Please note that all values here are machine-learned estimates of the indicated method's results, not actual calculations or measurements. Some random noise has been added.

The surrogate HSE functional places the neutral-state binding energy for Zr substituting for Mo adjacent to an extra N atom on the monolayer in 1L-MoS2 at about 1.32 eV.
In surrogate r²SCAN, the relaxed separation work associated with the Bi (0001)-on-Mo-terminated cubic perovskite-type SrMoO3 (001) interface carrying an amount of Si equivalent to 1.17 ML (remark: not checked against measurements) is 0.4 J/m².
With exchange and correlation described by surrogate HSE, the binding energy of the complex (neutral pair from neutral constituents, positive means attraction) for the As-Hf pair (As_{O}–Hf_{Al}) in theta-Al2O3 is 2.50 eV.
Based on surrogate r²SCAN, the best-site segregation energy (interface minus semiconductor interior) for the MoSi2/Ge (001) heterointerface hosting the Cl_i defect (remark: an idealized interface) is estimated at -2.60 eV.
The surrogate r²SCAN value of the bulk-to-interface segregation energy for an interstitial Zn atom where a-Y0.8Al0.2O1.5 meets Si (001) (remark: an idealized interface; a learned potential made the glass) is -1.4 eV.
Within surrogate r²SCAN, the interface segregation energy for the Co interstitial at an interface site in the Zr/Si (111) stack (remark: an idealized interface) comes to -2.6 eV.
If surrogate r²SCAN is used for Cu (001)/valentinite-type Sb2O3 (100) with S at a coverage of 0.81 ML between film and substrate (remark: not checked against measurements), the resulting work of separation is about 0.01 J/m².
Within the surrogate HSE approximation, the neutral-interstitial binding energy for the complex formed when one Ag atom in an interstitial position joins a cluster of four Bi substituted next to a vacancy in diamond-cubic Ge (Fd-3m) takes the value about 0.4 eV.
At the surrogate r²SCAN level, the interfacial segregation energy (energy at the preferred interface site, taking the semiconductor interior as zero) for a single As atom replacing Si sitting between the Mg film and the SiGe (110) surface (remark: an idealized interface) is -1.45 eV.
The surrogate r²SCAN prediction for the interfacial segregation energy (energy at the preferred interface site, taking the semiconductor interior as zero) of the Hf_i defect sitting between the Pd film and the Si (001) surface (remark: an idealized interface) is -2.96 eV.
The surrogate HSE number for the binding energy of the complex (energy cost of separating the pair) for neutral defects of Nb on Al's site next to interstitial Al in wurtzite AlN (P63mc) is -0.82 eV.
